In place of calculations or measurements, all entries below give a machine-learned model's estimate of what the named method would yield. Some random noise has been added.

The predicted binding energy for a complex of the Sr-on-Si substitution and one Cu atom in place of a host Si atom at nearest-neighbour separation in SiGe (remark: all defects neutral), using surrogate HSE06, is 1.2 eV.
With exchange and correlation described by surrogate r2SCAN, the interfacial dopant segregation energy for an extra N atom between lattice sites sitting between the LaGa2 film and the Si(110) surface (remark: an idealized interface) is -2.2 eV.
As for 3C-SiC containing Re occupying one Si site and the C_i defect as nearest neighbours, the pair binding energy (neutral charge states, negative if unbound) with surrogate HSE06 comes out at 2.3 eV.
Modelling Si containing one Mn atom in an interstitial position attached to a single Sn4V defect with surrogate HSE06, one finds that the trapping energy (energy released when the neutral cluster binds one more neutral interstitial) is 1.93 eV.
The work of separation after relaxation for the Bi(0001)/TaN-ended TaN(10-11) (tungsten carbide structure) junction incorporating B at 4.9 atoms per nm² (remark: this method has passed no lab check, and failed one on pairs that react), according to surrogate r2SCAN+rVV10, is about 1.2 J/m2.
The surrogate HSE06 value of the interstitial detachment energy (cost of moving the added interstitial far from the cluster, all species neutral) for a vacancy whose nearest neighbours include three B in Ge after capturing an interstitial Hf atom is about 5.17 eV.
The surrogate r2SCAN functional places the dopant segregation energy (positive if the dopant prefers the semiconductor interior to every interface site) for the Fe interstitial at the interface of Si(110) with an overlayer of PtSn (remark: an idealized interface) at -2.0 eV.
Method: surrogate HSE06; property: binding energy (cost of moving the two defects far apart, all species neutral); structure: an interstitial Fe atom adjacent to interstitial Cl in Si (Fd-3m); value: 0.32 eV.
According to surrogate r2SCAN, the separation energy per unit area (after relaxation, impurity kept on the side that minimizes the energy) for the Ta(110)/bixbyite-type In2O3(110) interface with H at a coverage of 1.11 ML (remark: not checked against measurements) equals about 1.36 J/m2.
For the nearest-neighbour pair of an interstitial Cu atom and substitutional C on the S site in ZnS, the neutral-pair binding energy (positive when the pair is more stable than its separate neutral parts) expected from surrogate HSE06 is 3.84 eV.
Question: For a layer of Rh(001) on a substrate of Ga2O3(100) (β-gallia structure) with 14.2 S atoms per square nanometre sandwiched between them (remark: this method failed a lab check: a work of adhesion's change between two substrates), what is the work of separation after relaxation in surrogate r2SCAN+rVV10? Answer: 0.5 J/m2.
